Estimates from a network trained on simulations for materials that may not exist (not calculations):

When the Pt(Mg) alloy at 700 K is calculated with ML-DFT (r2SCAN), the free energy of grain boundary segregation is 0.04 eV.

When Au in Cu at 800 K is calculated with ML-DFT (r2SCAN), the free energy of grain boundary segregation is -0.32 eV.

When Ta in Ru at 550 K is calculated with ML-DFT (r2SCAN), the free energy of grain boundary segregation is -0.26 eV.

We ran ML-DFT (r2SCAN) on the Al(Zr) alloy at 700 K and found that its free energy of grain boundary segregation is -0.43 eV.

We ran ML-DFT (r2SCAN) on the Ni(Ru) alloy at 450 K and found that its free energy of grain boundary segregation is -0.23 eV.

When V in Pt at 600 K is calculated with ML-DFT (r2SCAN), the free energy of grain boundary segregation is 0.00 eV.

When Zn in Ni at 800 K is calculated with ML-DFT (r2SCAN), the free energy of grain boundary segregation is -0.17 eV.

We ran ML-DFT (r2SCAN) on the Al(Br) alloy at 850 K and found that its free energy of grain boundary segregation is -1.60 eV.

We ran ML-DFT (r2SCAN) on the Ni(Si) alloy at 550 K and found that its free energy of grain boundary segregation is -0.41 eV.

When Br in Ag at 750 K is calculated with ML-DFT (r2SCAN), the free energy of grain boundary segregation is -0.50 eV.

We ran ML-DFT (r2SCAN) on the Cu(Ba) alloy at 700 K and found that its free energy of grain boundary segregation is -2.29 eV.

We ran ML-DFT (r2SCAN) on the Cu(Ca) alloy at 500 K and found that its free energy of grain boundary segregation is -1.39 eV.